AsBi2Cu2FeO10 in C2/c was studied in ML-r²SCAN+U (remark: without LO-TO splitting), where its highest zone-center phonon frequency equals 694 cm⁻¹.
As2O5P4S10 in Cmcm was studied in ML-r²SCAN+rVV10 (remark: without LO-TO splitting), where its highest zone-center phonon frequency equals 1016 cm⁻¹.
Within ML-PBE0, CsGaHO10P3 in Pca21 (remark: without LO-TO splitting) is found to have a highest zone-center phonon frequency of 1993 cm⁻¹.
Within ML-r²SCAN+rVV10, Nb2S9 in P-1 (remark: without LO-TO splitting) is found to have a highest zone-center phonon frequency of 554 cm⁻¹.
ScCo(CN)6·4H2O in Cmcm was studied in ML-r²SCAN+rVV10 (remark: without LO-TO splitting), where its highest zone-center phonon frequency equals 3660 cm⁻¹.
Al4C5N10Si2Sr3 in P21 was studied in ML-DFT (r2SCAN) (remark: without LO-TO splitting), where its highest zone-center phonon frequency equals 1971 cm⁻¹.
Within ML-PBE0, S2As2O7 in C2/m (remark: without LO-TO splitting) is found to have a highest zone-center phonon frequency of 1187 cm⁻¹.
CuF4Mg in C2/c was studied in ML-DFT (r2SCAN) (remark: without LO-TO splitting), where its highest zone-center phonon frequency equals 554 cm⁻¹.
Within ML-DFT (r2SCAN), Cd2Pa2O7 in Fd-3m (remark: without LO-TO splitting) is found to have a highest zone-center phonon frequency of 740 cm⁻¹.
Within ML-DFT (r2SCAN), KLi2PO4 in P1 (remark: without LO-TO splitting) is found to have a highest zone-center phonon frequency of 1085 cm⁻¹.
CrPH4 in Immm was studied in ML-DFT (r2SCAN) (remark: without LO-TO splitting), where its highest zone-center phonon frequency equals 2298 cm⁻¹.
Cu2O2ScTe2Y in P4mm was studied in ML-DFT (r2SCAN) (remark: without LO-TO splitting), where its highest zone-center phonon frequency equals 494 cm⁻¹.